ML-r²SCAN+rVV10 predicts that orthorhombic CsO(010) grown on hexagonal Mn5Ge3(0001) has a shortest distance across of 1.93 Å.
ML-r²SCAN+rVV10 predicts that rhombohedral CsICl2(11-20) grown on orthorhombic perovskite YScO3(100) has a shortest distance across of 2.59 Å.
ML-r²SCAN+rVV10 gives cubic RhSi(100) grown on cubic TiW(100) [bcc (100)], coincidence cell 2 a shortest distance across of 2.43 Å.
ML-r²SCAN+rVV10 gives cubic CaTe(100) grown on orthorhombic BaAg2(121) a shortest distance across of 3.00 Å.
ML-r²SCAN+rVV10 predicts that rhombohedral Sb2Te3(0001) grown on trigonal Se(10-10) has a shortest distance across of 3.44 Å.
ML-r²SCAN+rVV10 predicts that orthorhombic perovskite LaCrO3(100) grown on orthorhombic PtGeSe(010) has a shortest distance across of 2.42 Å.
ML-r²SCAN+rVV10 predicts that cubic BaTe(100) grown on tetragonal AlGaAs2(100) [zincblende (110)] has a shortest distance across of 2.77 Å.
ML-r²SCAN+rVV10 gives cubic YPt3(100) grown on hexagonal YCu5(0001), coincidence cell 3 a shortest distance across of 2.53 Å.
ML-r²SCAN+rVV10 predicts that I4/m Nb5Se4(110) on P-3m1 Ag2BaS2(0001) has a shortest distance across of 2.55 Å.
ML-r²SCAN+rVV10 predicts that cubic ZrO2(110) grown on orthorhombic SrZrO3(001) has a shortest distance across of 2.03 Å.
ML-r²SCAN+rVV10 gives tetragonal CrO2(101) grown on tetragonal Bi2O2Se(103) a shortest distance across of 2.05 Å.
ML-r²SCAN+rVV10 gives face-centered cubic Pt(111) grown on orthorhombic CsS(011) a shortest distance across of 2.59 Å.
ML-r²SCAN+rVV10 predicts that trigonal La2O3(0001) grown on trigonal SrSb2O6(10-11) has a shortest distance across of 1.94 Å.
ML-r²SCAN+rVV10 predicts that monoclinic TaSe3(10-1) grown on hexagonal Co(10-10) has a shortest distance across of 2.29 Å.
ML-r²SCAN+rVV10 gives Cm B4C(010) on P-3m1 BaMg2Bi2(0001) a shortest distance across of 2.17 Å.
ML-r²SCAN+rVV10 predicts that tetragonal WB(112) grown on orthorhombic ScAlN2(100) [wurtzite (11-20)] has a shortest distance across of 1.83 Å.
ML-r²SCAN+rVV10 predicts that 3C-Ag(111) grown on wolframite-type InNbO4(010) has a shortest distance across of 2.40 Å.
ML-r²SCAN+rVV10 predicts that NaCl-type KI(110) grown on rhombohedral BiAlO3(11-20) has a shortest distance across of 2.58 Å.
ML-r²SCAN+rVV10 predicts that orthorhombic BaZnOS(010) grown on orthorhombic YCrO3(100) has a shortest distance across of 2.44 Å.
ML-r²SCAN+rVV10 gives Fm-3m Cs2SnCl6(100) on P63/mmc MoTe2(0001) a shortest distance across of 3.80 Å.
ML-r²SCAN+rVV10 predicts that hexagonal Mo2GaC(0001) grown on trigonal SiO2(10-11), coincidence cell 2 has a shortest distance across of 2.04 Å.
ML-r²SCAN+rVV10 predicts that Pnma LaYO3(110) on P-1 HfZrO4(001) [baddeleyite (001)], fit 2 has a shortest distance across of 2.04 Å.
ML-r²SCAN+rVV10 predicts that P63/mmc NiSb(10-11) on Pnnm InS(100), fit 2 has a shortest distance across of 2.12 Å.
ML-r²SCAN+rVV10 predicts that tetragonal Cu2CdSnS4(001) grown on tetragonal SrCu2O2(101) has a shortest distance across of 1.97 Å.
ML-r²SCAN+rVV10 predicts that cubic GaP(100) grown on orthorhombic Li2PdO2(011) has a shortest distance across of 1.95 Å.
ML-r²SCAN+rVV10 predicts that ζ-Fe2N-type W2C(010) grown on tetragonal GeO2(100) has a shortest distance across of 1.93 Å.
ML-r²SCAN+rVV10 predicts that orthorhombic Zn2SnO4(101) [spinel (111)] grown on orthorhombic SrBi2Ta2O9(100) has a shortest distance across of 1.89 Å.
ML-r²SCAN+rVV10 predicts that hexagonal MoS2(0001) grown on orthorhombic GeAsSe(001) has a shortest distance across of 3.46 Å.
ML-r²SCAN+rVV10 predicts that cubic V3Sb(100) grown on tetragonal WSi2(001) has a shortest distance across of 2.30 Å.
ML-r²SCAN+rVV10 gives F-43m ZnS(110) on P-4m2 AlInP2(100) [zincblende (110)] a shortest distance across of 2.27 Å.
ML-r²SCAN+rVV10 predicts that I4/mmm BaO2(001) on Pbca ZnSb(100) has a shortest distance across of 2.45 Å.
ML-r²SCAN+rVV10 predicts that rhombohedral KSmS2(10-14) grown on cubic TaN(100) has a shortest distance across of 2.47 Å.